According to ML-DFT (r2SCAN), a-Al₂O₃ with a crystalline W₃TiC₄ overlayer (remark: a learned potential made the glass; this method failed a lab check) has an effective work function of 4.18 eV. According to ML-DFT (r2SCAN), a-ZrO₂ with a crystalline W₃TaC₄ overlayer (remark: a learned potential made the glass; this method failed a lab check) has an effective work function of 4.04 eV. According to ML-DFT (r2SCAN), a-HfO₂ with a crystalline Ru₃Ir overlayer, with 4.5 O/nm² at the interface (remark: a learned potential made the glass; this method failed a lab check) has an effective work function of 5.26 eV. At the ML-DFT (r2SCAN) level, a-Al₂O₃ with a crystalline CuRh overlayer (remark: a learned potential made the glass; this method failed a lab check) shows an effective work function of 5.01 eV. According to ML-DFT (r2SCAN), a-HfO₂ with a GaMo overlayer (remark: a learned potential made the glass; this method failed a lab check) has an effective work function of 3.95 eV. At the ML-DFT (r2SCAN) level, a-HfO₂ with a Ru₃Sb overlayer (remark: a learned potential made the glass; this method failed a lab check) shows an effective work function of 4.50 eV. At the ML-DFT (r2SCAN) level, crystalline W3YN4 on amorphous Al2O3 (remark: a learned potential made the glass; this method failed a lab check) shows an effective work function of 4.08 eV. At the ML-DFT (r2SCAN) level, a-HfSiO₄ with a Sb₃Pt overlayer (remark: a learned potential made the glass; this method failed a lab check) shows an effective work function of 4.80 eV.